Machine-learning estimates, not calculations

Calculations on Ir2P(111) (Fm-3m) covered by YB2(10-11) (P6/mmm) with ML-predicted r²SCAN+rVV10 yield an interfacial work of separation of 3.55 J m-2. With ML-predicted r²SCAN+rVV10, we obtain for Li(111) (Im-3m) covered by HfIr3(111) (Pm-3m) an interfacial work of separation of 2.78 J m-2. Calculations on SrSb2O6(10-12) (P-31m) covered by Cu3NbS4(100) (P-43m) with ML-predicted r²SCAN+rVV10 yield an interfacial work of separation of 0.94 J m-2. Calculations on Ga(100) (Cmce) covered by VH2(111) (Fm-3m) with ML-predicted r²SCAN+rVV10 yield an interfacial work of separation of 1.4 J m-2. With ML-predicted r²SCAN+rVV10, we obtain for K2UO4(001) (I4/mmm) covered by BaAg5(10-10) (P6/mmm) (remark: this method failed a lab check: work of separation) an interfacial work of separation of 0.51 J m-2. Calculations on P6/mmm SrAg5(10-10) on I4/mcm Fe2B(001) with ML-predicted r²SCAN+rVV10 yield an interfacial work of separation of 2.25 J m-2. Calculations on ZnSe2(100) (Pa-3) covered by TiTe2(0001) (P-3m1) with ML-predicted r²SCAN+rVV10 (remark: this method failed a lab check: work of separation) yield an interfacial work of separation of 0.28 J m-2. Calculations on PtF4(100) (Fdd2) covered by YScO3(110) (Pnma) with ML-predicted r²SCAN+rVV10 yield an interfacial work of separation of 2.74 J m-2. With ML-predicted r²SCAN+rVV10, we obtain for YCuS2(100) (Pnma) covered by Bi2SiO5(100) (Cmc21) an interfacial work of separation of 1.2 J m-2. With ML-predicted r²SCAN+rVV10, we obtain for V(110) on a NiGe(011) substrate (remark: this method has passed no lab check, and failed one on pairs that react) an interfacial work of separation of 3.81 J m-2. With ML-predicted r²SCAN+rVV10, we obtain for Al(111) (Fm-3m) covered by In(001) (I4/mmm) an interfacial work of separation of 1.26 J m-2. With ML-predicted r²SCAN+rVV10, we obtain for BaNb4O6(001) (P4/mmm) covered by TaN(100) (Fm-3m) an interfacial work of separation of 1.9 J m-2. Calculations on Nb5Se4(100) (I4/m) covered by LaZn5(10-10) (P6/mmm) with ML-predicted r²SCAN+rVV10 yield an interfacial work of separation of 1.07 J m-2. With ML-predicted r²SCAN+rVV10, we obtain for P213 RuSi(100) on Fm-3m PbS(100) an interfacial work of separation of 1.38 J m-2. With ML-predicted r²SCAN+rVV10, we obtain for Mo3B2(100) (P4/mbm) covered by YAg(111) (Pm-3m) an interfacial work of separation of 3.2 J m-2. With ML-predicted r²SCAN+rVV10, we obtain for Pnma CoB(001) on P-6m2 TaN(11-20) an interfacial work of separation of 4.34 J m-2. With ML-predicted r²SCAN+rVV10, we obtain for Ho2O2Se(0001) (P-3m1) covered by YGe3(010) (Cmcm) (remark: this method failed a lab check: work of separation) an interfacial work of separation of 1.65 J m-2. Calculations on Al(100) (Fm-3m) covered by PtGe(001) (Pnma) with ML-predicted r²SCAN+rVV10 yield an interfacial work of separation of 2.15 J m-2. Calculations on Mo3Te4(10-11) (R-3) covered by Ag(111) (Fm-3m) with ML-predicted r²SCAN+rVV10 yield an interfacial work of separation of 1.18 J m-2. With ML-predicted r²SCAN+rVV10, we obtain for Sc(0001) on a Nb-terminated NbB2(0001) substrate (remark: this method has passed no lab check, and failed one on pairs that react) an interfacial work of separation of 4.05 J m-2. With ML-predicted r²SCAN+rVV10, we obtain for CaZn2As2(0001) (P-3m1) covered by Ba2ZnBi2(110) (Ibam) an interfacial work of separation of 0.7 J m-2. With ML-predicted r²SCAN+rVV10, we obtain for Fm-3m PbS(111) on I41/amd ThSiO4(100) an interfacial work of separation of 0.36 J m-2. With ML-predicted r²SCAN+rVV10, we obtain for RuAs2(001) (Pnnm) covered by Ru(10-10) (P63/mmc) (remark: this method failed a lab check: work of separation) an interfacial work of separation of 3.64 J m-2. With ML-predicted r²SCAN+rVV10, we obtain for Ti2InN(0001) (P63/mmc) covered by Sn(101) (I41/amd) an interfacial work of separation of 3.28 J m-2.